Learned estimates of DFT results for materials that may not exist:

Crystal; Space group; Theory; Square of the largest thickness-shear coupling factor k [%]
rhombohedral B7Se10; R32; ML-r²SCAN+rVV10 and r²SCAN; 0
tetragonal Fe2Li4CO4; P-4; ML-r2SCAN meta-GGA; 1
rhombohedral WSeS; R3m; ML-r²SCAN+rVV10 and r²SCAN; 1
Y6FeSn2S14; P3; ML-r²SCAN and HSE06; 11
Be2TiO4; P4322; ML-r2SCAN meta-GGA; 0
rhombohedral Cu3TeSe3Cl; R3m; ML-r2SCAN meta-GGA; 1
MoOS; R3m; ML-r²SCAN+rVV10 and r²SCAN; 4
hexagonal AlYCO; P6_3mc; ML-r2SCAN meta-GGA; 7
tetragonal NpTa9O25; I-4; ML-r2SCAN meta-GGA; 0
rhombohedral Sc2Zn3S6; R3m; ML-r2SCAN meta-GGA; 0
trigonal BiMg2CaP; P3m1; ML-r²SCAN+rVV10 and r²SCAN; 0
cubic IrSbS; P2_13; ML-r2SCAN meta-GGA; 0
triclinic Ti4MgLa3O12; P1; ML-r²SCAN+U and HSE06; 1
cubic Mn3Si3SnBiP6; I-43m; ML-r2SCAN meta-GGA; 0
rhombohedral HfIn2MgO6; R3; ML-r2SCAN meta-GGA; 1
orthorhombic SnAg2SrS4; Ama2; ML-r2SCAN meta-GGA; 3
orthorhombic NdRbGeS4; P2_12_12; ML-r²SCAN+rVV10 and r²SCAN; 0
trigonal BeHgS2; P3m1; ML-r²SCAN+rVV10 and r²SCAN; 5
monoclinic ordered BeSnAs1.5P0.5; C2; ML-r2SCAN meta-GGA; 0
orthorhombic SnAcO3; Ama2; ML-r2SCAN meta-GGA; 5
cubic Zn7MnSe8; F-43m; ML-r2SCAN meta-GGA; 0
triclinic UZn2CuO6; P1; ML-r²SCAN and HSE06; 7
Cd2Sn2AsP3; C2; ML-r2SCAN meta-GGA; 0
NbO(VO4); Pna21; ML-r2SCAN meta-GGA; 2